Machine-learning estimates, not calculations

At the ML-predicted r2SCAN+rVV10 level, the NiAl(110)/TiSi₂(001) (C49 structure) interface (remark: this method has passed no lab check, and failed one on pairs that react) shows an interfacial work of separation of 2.8 J/m².
At the ML-predicted r2SCAN+rVV10 level, a film of hexagonal Ti₂GaN(0001) on trigonal ZrS₂(0001) (remark: this method failed a lab check: work of separation) shows an interfacial work of separation of 2.7 J/m².
According to ML-predicted r2SCAN+rVV10, a film of cubic Cu(111) on rhombohedral Bi₃Se₄(0001) has an interfacial work of separation of 1 J/m².
At the ML-predicted r2SCAN+rVV10 level, the RuAl(110)/B-terminated ScB₂(112̄1) (aluminium diboride type) interface (remark: this method has passed no lab check, and failed one on pairs that react) shows an interfacial work of separation of 4.2 J/m².
According to ML-predicted r2SCAN+rVV10, the Sr(001)/TaN-terminated TaN(112̄1) (ε-TaN structure) interface (remark: this method has passed no lab check, and failed one on pairs that react) has an interfacial work of separation of 1.9 J/m².
According to ML-predicted r2SCAN+rVV10, a film of tetragonal Ta₂B(001) on cubic ZrIr₃(100) has an interfacial work of separation of 6.9 J/m².
At the ML-predicted r2SCAN+rVV10 level, a film of trigonal Ta₂C(101̄0) on tetragonal TaTe₄(100) shows an interfacial work of separation of 2.5 J/m².
At the ML-predicted r2SCAN+rVV10 level, a film of tetragonal Gd₂BiO₂(101) on tetragonal WSi₂(110) shows an interfacial work of separation of 1.7 J/m².